These calculated values have been blurred a little, so none is exact

When the Nb_Hf-O_i pair in monoclinic HfO2 is calculated with approximate HSE06, the transition level above valence band (-1/-2) is 4.16 eV.